Estimated by a model fitted to DFT

polar orthorhombic HfO2, complex of N in place of one O atom and an extra, interstitial Fe atom
functional: ML-HSE06
binding energy of the neutral pair: 2.3 eV

hafnon, HfSiO4, Fe on the Si site next to substitutional Re on the Si sublattice
functional: surrogate HSE06
binding energy (positive if they attract) (Fe_Si(0) + Re_Si(+3) → Fe_Si–Re_Si(+3)): 0.03 eV

AlN, interstitial He atoms [+2], wurtzite
functional: ML-r2SCAN
migration barrier: 1.9 eV

WSe2 in P63/mmc, +1 state of diffusing As interstitials, bulk 2H
functional: surrogate HSE06
migration barrier: 0.95 eV

wurtzite GaN, nearest-neighbour configuration of Li substituting for Ga and C at an interstitial site
functional: ML-estimated HSE06
binding energy (attraction positive) for Li_Ga(-1) + C_i(+1) → Li_Ga–C_i(0): 3.59 eV

4H-SiC, C-site Hf with an adjacent C vacancy in the -2 charge state
functional: surrogate r2SCAN
migration barrier: 4.2 eV

monoclinic ZrO2, complex of Y at a Zr site and a Cr atom at an interstitial site
functional: ML-HSE06
energy gain upon Y_Zr(-1) + Cr_i(+1) → Y_Zr–Cr_i(0): 0.4 eV

silicon, Pt_Si-Cr_i complex
functional: ML-HSE06
binding energy for Pt_Si(0) + Cr_i(+1) → Pt_Si–Cr_i(+1): 0.85 eV

GaAs in F-43m, interstitially diffusing Zr carrying total charge 0, zinc-blende
functional: ML-r2SCAN
diffusion barrier: 1.68 eV

α-quartz SiO2 in P3221, P_O-Sc_Si complex
functional: ML-HSE06
remark: shallow levels aren't counted
E(+1/0) − E_VBM: 2.77 eV

α-Al2O3, B_Al substitutional defect immediately neighbouring the W_Al substitutional defect
functional: ML-predicted HSE06
remark: shallow levels aren't counted
thermodynamic 0/-1 level above the valence band: 6.18 eV

C in Fd-3m, As on the C site paired with a C vacancy, q = +1, diamond-cubic
functional: ML-estimated r2SCAN
hopping barrier for long-range diffusion: 8.75 eV

wurtzite ZnO, Mo-on-Zn substitution with an interstitial Zn atom as its nearest neighbour
functional: surrogate HSE06
binding energy, neutral complex from neutral partners: 0.19 eV

β-Si3N4, one Mg atom in place of a host Si atom and substitutional Ta on the Si site on neighbouring sites
functional: ML-HSE06
remark: shallow levels aren't counted
depth of the -1/-2 level below the CBM: 0.8 eV

ZnSe in F-43m, As atom at an interstitial site [0], zinc-blende
functional: ML-predicted r2SCAN
long-range migration barrier: 0.53 eV

rutile SnO2 in P42/mnm, substitutional Ca on the Sn site adjacent to one P atom in place of a host Sn atom
functional: ML-predicted HSE06
energy gain upon Ca_Sn(-2) + P_Sn(+1) → Ca_Sn–P_Sn(-1): 1.37 eV

beta-Ga2O3 in C2/m, Ga occupying one O site paired with the Se-on-O substitution at nearest-neighbour distance
functional: ML-HSE06
binding energy (positive if they attract) (Fermi level at mid-gap): 0.63 eV